Surrogate-model predictions

{"formula": "rhombohedral LaAlO3", "case": "nearest-neighbour pair of Si on the O sublattice and Fe occupying one La site", "xc": "ML-HSE06", "remark": "shallow levels aren't counted", "ε(-2/-3) − E_V [eV]": 4.01}
{"formula": "m-HfO2", "case": "vacant hafnium site beside lanthanum substituting for hafnium", "xc": "ML-predicted HSE06", "remark": "shallow levels aren't counted", "E(-1/-3) − E_VBM [eV]": 2.14}
{"formula": "cubic diamond (C)", "case": "extra O atom between lattice sites and interstitial Mn on neighbouring sites", "xc": "estimated HSE06", "remark": "shallow levels aren't counted", "transition level above valence band (+2/+1) [eV]": 1.48}
{"formula": "bixbyite In2O3", "case": "substitutional Sr on the In site next to the Zn-on-In substitution", "xc": "ML-predicted HSE06", "remark": "shallow levels aren't counted", "transition level above valence band (+1/0) [eV]": 0.59}
{"formula": "Hf0.5Zr0.5O2 in hafnia's polar orthorhombic form, with Hf and Zr in alternate (001) planes", "case": "Ge occupying one Hf site in the first coordination shell of the P-on-Zr substitution", "xc": "ML-HSE06", "remark": "shallow levels aren't counted", "thermodynamic -1/-3 level above the valence band [eV]": 4.6}
{"formula": "zinc-blende ZnS", "case": "B substituting for Zn next to an interstitial C atom", "xc": "estimated HSE06", "remark": "shallow levels aren't counted", "ε(+2/+1) − E_V [eV]": 0.58}
{"formula": "diamond cubic Si", "sg": "Fd-3m", "case": "Fe substituting for Si next to Sn at a site normally held by Si", "xc": "estimated HSE06", "remark": "shallow levels aren't counted", "thermodynamic charge transition level (+1/0) from the valence band [eV]": 0.43}
{"formula": "beta-Si3N4", "sg": "P63/m", "case": "substitutional C on the Si site directly beside Li at an interstitial site", "xc": "surrogate HSE06", "remark": "shallow levels aren't counted", "transition level for 0/-1 relative to the VBM [eV]": 3.17}
{"formula": "zinc-blende ZnTe", "case": "substitutional Se on the Te site and a single Co interstitial on neighbouring sites", "xc": "ML-estimated HSE06", "remark": "shallow levels aren't counted", "thermodynamic 0/-1 level above the valence band [eV]": 2.12}
{"formula": "wurtzite AlN", "sg": "P63mc", "case": "Be_i defect directly beside Ta on the Al sublattice", "xc": "ML-estimated HSE06", "remark": "shallow levels aren't counted", "energy of the 0/-1 transition above the valence band top [eV]": 5.32}
{"formula": "In0.5Ga0.5As, with In and Ga in alternate (001) planes (the real alloy is mostly random)", "case": "Nb_Ga-V_Ga complex", "xc": "ML-estimated HSE06", "remark": "shallow levels aren't counted", "transition level for 0/-1 relative to the VBM [eV]": 0.4}
{"formula": "MgO", "sg": "Fm-3m", "case": "first-neighbour pair formed by Fe substituting for Mg and a single Ga atom replacing Mg", "xc": "ML-predicted HSE06", "remark": "shallow levels aren't counted", "ε(-1/-2) above the valence band maximum [eV]": 6.41}
{"formula": "β-Ga2O3", "case": "single Be atom replacing Ga in the first coordination shell of Na at a site normally held by Ga", "xc": "ML-estimated HSE06", "remark": "shallow levels aren't counted", "transition level above valence band (-1/-2) [eV]": 1.89}
{"formula": "hafnium silicate (HfSiO4)", "sg": "#141", "case": "Mn in an interstitial position complexed with vanadium in an interstitial position", "xc": "ML-estimated HSE06", "remark": "shallow levels aren't counted", "transition level above valence band (+3/+2) [eV]": 2.84}
{"formula": "rutile SnO2", "case": "single Si atom replacing Sn and the In_Sn substitutional defect side by side", "xc": "ML-predicted HSE06", "remark": "shallow levels aren't counted", "E(0/-1) − E_VBM [eV]": 1.04}
{"formula": "quartz (SiO2)", "sg": "P3221", "case": "V_Si-H_i complex", "xc": "ML-HSE06", "remark": "shallow levels aren't counted", "transition level above valence band (-2/-3) [eV]": 5.36}
{"formula": "ZB GaAs", "case": "complex of C replacing a Ga atom and a Re atom occupying a Ga site", "xc": "ML-HSE06", "remark": "shallow levels aren't counted", "energy of the 0/-1 transition above the valence band top [eV]": 1.24}
{"formula": "α-Al2O3", "case": "Sc occupying one Al site and a single Si atom replacing Al on neighbouring sites", "xc": "ML-HSE06", "remark": "shallow levels aren't counted", "ε(+1/-1) − E_V [eV]": 6.57}
{"formula": "3C-SiC", "sg": "F-43m", "case": "I on C's site next to interstitial Mn", "xc": "surrogate HSE06", "remark": "shallow levels aren't counted", "location of ε(+1/0) above the valence band edge [eV]": 2.1}
{"formula": "SiGe, ordered as zinc blende (the real alloy is random)", "case": "Sn occupying one Ge site in the first coordination shell of Pt occupying one Si site", "xc": "surrogate HSE06", "remark": "shallow levels aren't counted", "transition level above valence band (+1/0) [eV]": 0.12}
{"formula": "tetragonal SrTiO3", "sg": "I4/mcm", "case": "Cl on O's site next to Mg on Sr's site", "xc": "estimated HSE06", "remark": "shallow levels aren't counted", "transition level above valence band (+2/+1) [eV]": 0.41}
{"formula": "molybdenite (MoS2)", "sg": "P63/mmc", "case": "Ag on Mo's site next to a vacancy of Mo", "xc": "surrogate HSE06", "remark": "shallow levels aren't counted", "thermodynamic -1/-2 level above the valence band [eV]": 0.79}
{"formula": "monoclinic ZrO2", "case": "substitutional Ca on the Zr site adjacent to the Cu interstitial", "xc": "ML-estimated HSE06", "remark": "shallow levels aren't counted", "(0/-1) level measured from the valence band maximum [eV]": 2.88}
{"formula": "crystalline InGaZnO4, with Ga and Zn ordered in rows", "case": "Ga vacancy beside a Nb atom occupying an In site", "xc": "estimated HSE06", "remark": "shallow levels aren't counted", "(0/-1) level measured from the valence band maximum [eV]": 1.17}